Machine-learning estimates, not calculations

* zinc-blende SiGe (F-43m), nearest-neighbour pair of Al occupying one Si site and Al substituting for Ge, an ordered alloy: ML-estimated HSE06 binding energy (attraction positive) for Al_Ge(-1) + Al_Si(-1) + h⁺ → Al_Ge–Al_Si(-1) -0.17 eV
* monoclinic ZrO2, 1NN complex of one K atom in an interstitial position with a single Y atom replacing Zr: ML-HSE06 binding energy (positive if they attract) (Y_Zr(0) + K_i(+1) → Y_Zr–K_i(+1)) 0.2 eV
* α-quartz SiO2, nearest-neighbour configuration of As on the Si sublattice and one Na atom in an interstitial position: estimated HSE06 charge-neutral pair binding energy 4.71 eV
* monoclinic Ga2O3, N interstitial beside Ba on the Ga site: ML-predicted HSE06 binding energy for all-neutral constituents 1.94 eV